| formula | symmetry | case | method | result |
|---|---|---|---|---|
| Cu$_{3}$Y | Cmcm | - | ML-r²SCAN+rVV10 | formation energy with spin-orbit coupling -0.2 eV/atom |
| Mn$_{2}$HgCuO$_{6}$ | C2/m | - | ML-r²SCAN | hole density of states mass 4 m_e |
| LaCsS$_{2}$ | P6$_{3}$/mmc | - | ML-r²SCAN+rVV10 | transverse sound speed 2.2 km/s |
| C$_{6}$H$_{8}$BKN$_{4}$ | Cmc2$_{1}$ | - | ML-r²SCAN+rVV10 and r²SCAN | electron polaron binding 100 meV |
| Sn$_{4}$RhCoBa$_{2}$ | Amm2 | - | ML-r²SCAN | colour CIELAB (L*) 71 |
| Ti$_{2}$Y$_{3}$Ge$_{7}$ | R-3m | - | ML-r²SCAN | elastic constant (C33) 157 GPa |
| CoFeCaB$_{6}$ | Imm2 | - | ML-r²SCAN | wavelength (dip in reflectance) 500 nm |
| BeNa$_{2}$B$_{9}$Se$_{9}$ | P-1 | - | ML-r²SCAN | electron density of states mass 1.0 m_e |
| Y$_{4}$Ga$_{3}$Hg$_{2}$Ge$_{3}$Rh$_{6}$ | P1 | - | ML-r²SCAN | permittivity at 633 nm (ε2) 17 |
| Cu$_{2}$BiSbS$_{4}$ | Pmc2$_{1}$ | at 300 K | ML-r²SCAN+rVV10 | lattice thermal conductivity 1.5 W/(m K) |
| BaCr | P4/nmm | - | ML-PBEsol | Young's modulus 23 GPa |
| Y$_{3}$BiO$_{6}$ | C2/m | - | ML-r²SCAN | highest longitudinal phonon frequency at gamma 617 cm-1 |
| Pm-3m KTaO3(110) on R-3c Al2O3(11-23) | - | - | ML-r²SCAN+rVV10 | interface dipole -0.4 eV |
| CrInSrSe$_{3}$ | P2$_{1}$/m | - | ML-r²SCAN | vibrational free energy (200 K) -10 meV/atom |
| LaAl$_{6}$Si$_{6}$Ru$_{9}$Pt | P4/mmm | - | ML-r²SCAN | states at Fermi level 0.31 per eV per atom |
| Y2MoAg3 | R-3m | - | ML-r²SCAN | hydrostatic bulk modulus 92 GPa |